These calculated values have been blurred a little, so none is exact.

For reference, the approximate HSE06 hybrid DFT transition level below conduction band (+1/0) for the F_{i}-Zn_{In} complex in c-In2O3 (remark: Zn_In–F_i(+1) can rearrange into a lower defect; Zn_In–F_i(0) can rearrange into a lower defect; the host may rearrange around Zn_In–F_i(0); Zn_In–F_i can rearrange into a lower defect) is 2.32 eV.
Question: For the F_{i}-Nb_{Hf} complex in baddeleyite-type HfO2 (remark: Nb_Hf–F_i can rearrange into a lower defect), what is the transition level below conduction band (+1/0) in approximate HSE06 hybrid DFT? Answer: about 4.69 eV.
Property: transition level below conduction band (+1/0); system: the V_{Si}-V_{N} complex in β-Si3N4 (P63/m, hexagonal); approximate HSE06 hybrid DFT value: 4.54 eV.
For a system consisting of the P_{Se}-Nb_{W} complex in 2H-WSe2 (P63/mmc, hexagonal), the approximate HSE06 hybrid DFT transition level below conduction band (0/-1) is about 1.2 eV.
Property: transition level below conduction band (-1/-2); system: the Li_{Al}-Li_{Al} complex in AlN (remark: Li_Al–Li_Al can rearrange into a lower defect); approximate HSE06 hybrid DFT value: about 4.2 eV.
For reference, the approximate HSE06 hybrid DFT transition level below conduction band (+2/0) for the V_{P}-S_{P} complex in GaP (remark: the host may rearrange around S_P–v_P(0); S_P–v_P can rearrange into a lower defect) is 1.88 eV.
System: an O_{i} center in ordered Hf0.5Zr0.5O2 (Pc, monoclinic, ordered alloy) (remark: the host may rearrange around O_i(+2)); functional: approximate HSE06 hybrid DFT; transition level below conduction band (+2/0): 4.2 eV.
Within approximate HSE06 hybrid DFT, the transition level below conduction band (+2/+1) for the H_{i}-Nb_{Zr} complex in monoclinic ZrO2 (P21/c, monoclinic) comes to about 1.66 eV.
If approximate PBE0 is used for the O_{N}-C_{N} complex in c-BN (remark: at or just beyond a band edge in HSE06), the resulting transition level below conduction band (0/-2) is 0.28 eV.
The short answer is that the approximate HSE06 hybrid DFT transition level below conduction band (0/-1) for the Zr_{Al}-S_{N} complex in AlN is about -0.2 eV.
Next is Hf on Zr's site next to interstitial H in monoclinic ZrO2 (P21/c), where approximate HSE06 hybrid DFT puts the transition level below conduction band (+1/-1) at 0.92 eV.
Approximate HSE06 hybrid DFT puts the transition level below conduction band (0/-2) for the V_{As}-Be_{Ga} complex in GaAs (remark: the host may rearrange around Be_Ga–v_As(-2)) at 0.26 eV.
